crystal & symmetry & theory & formation enthalpy [eV atom⁻¹] \\
\hline
orthorhombic NaZrCl₅ & Pmma & ML-HSE06 hybrid DFT & -2.02 \\
monoclinic LaZr₃Sc₈Al₁₆ & C2/m & ML-r2SCAN meta-GGA & -0.51 \\
rhombohedral Sr₃H₅At & R-3m & ML-r2SCAN meta-GGA & -0.83 \\
hexagonal CaAg₃In₂ & P6₃/mmc & ML-r2SCAN meta-GGA & -0.23 \\
hexagonal SrCa₂Cu₃O & P-62m & ML-r²SCAN+rVV10 & -0.83 \\
tetragonal CaAl₄ & I4/mmm & ML-r²SCAN+rVV10 & -0.22 \\
rhombohedral Fe₄AlSi₃ & R3 & ML-r2SCAN meta-GGA & -0.25 \\
hexagonal Cs₂Au₂Se₃SO₁₆ & P6₃ & ML-r2SCAN meta-GGA & -0.89 \\
monoclinic Ba₂Sn₂Sb₃ & C2/m & ML-r²SCAN+rVV10 & -0.69 \\
monoclinic SrGe₇Se₁₄ & P2/m & ML-r²SCAN+rVV10 & -0.43 \\
trigonal NaCaPuCl₆ & P-31c & ML-r²SCAN+U+rVV10 & -2.47 \\
triclinic Ta₅Co₃Sn₄AsRu₅ & P-1 & ML-r2SCAN meta-GGA & -0.28 \\
triclinic Ba₂Sr₃NiPd₄ & P-1 & ML-r2SCAN meta-GGA & -0.42 \\
cubic HoNbMo₄ & F-43m & ML-r2SCAN meta-GGA & 0.03 \\
trigonal TcBiSbAs₄Rh₃ & P-3m1 & ML-r²SCAN+rVV10 & -0.32 \\
Rh7ZnPt2As2 & I4/mmm & ML-r2SCAN meta-GGA & -0.25 \\